Surrogate-model predictions

Se on the N site complexed with Se on the N site in wurtzite gallium nitride (space group P6$_3$mc, no. 186) was studied in estimated HSE06 hybrid DFT, where its complex binding energy (energy released on pairing) for Fermi energy at the valence band edge equals -0.44 eV.

Within surrogate HSE06 hybrid DFT, an interstitial Li atom complexed with an interstitial Li atom in h-boron nitride (space group P6$_3$/mmc, no. 194) is found to have a complex binding energy (energy released on pairing) for Fermi energy at mid-gap of -0.92 eV.

Within ML-predicted r2SCAN meta-GGA, C$_{\mathrm{i}}$ diffusion in rhombohedral yttrium oxyfluoride (doubly positive) is found to have a migration barrier of 1.31 eV.

Cu on the In site complexed with Si on the In site in ZB indium phosphide was studied in surrogate HSE06 hybrid DFT (remark: shallow levels aren't counted), where its acceptor ionization energy (−/0) equals 0.3 eV.